compound	space group	theory	shear elastic modulus [GPa]
Ca2CdZnAs2S	R3m	ML-r2SCAN+rVV10	36.7